Machine-learning estimates, not calculations

{"formula": "Si", "sg": "Fd-3m", "case": "mobile interstitial Ta with charge -1, diamond-cubic", "xc": "ML-predicted r2SCAN", "migration barrier [eV]": 2.27}